Surrogate-model predictions

| Crystal | Method | Remark | Ideal work of separation (W_sep) [J/m^2] |
|---|---|---|---|
| Pd(110) [Fm-3m]/Nb5Te4(110) [I4/m] interface | ML-r2SCAN+rVV10 | - | 2.31 |
| Pm-3m YPd3(111) on P-3m1 HfTe2(0001) | ML-r2SCAN+rVV10 | - | 1.33 |
| Pm-3m BaSnO3(100) on Fm-3m Li2S(110) | ML-r2SCAN+rVV10 | - | 1.18 |
| BaSb2O6(10-12) [P-31m]/BaCO3(101) [Pnma] interface | ML-r2SCAN+rVV10 | - | 1.04 |
| Sb(01-15) [R-3m]/TmAu(111) [Pm-3m] interface | ML-r2SCAN+rVV10 | - | 1.99 |
| ThTe(110) [Pm-3m]/Nb(110) [Im-3m] interface | ML-r2SCAN+rVV10 | - | 2.61 |
| Ta(110) [Im-3m]/Ni2B(110) [I4/mcm] interface | ML-r2SCAN+rVV10 | - | 5 |
| Fm-3m Pb(111) on P63/mmc LaSeF(0001) | ML-r2SCAN+rVV10 | this method failed a lab check: work of separation | 0.5 |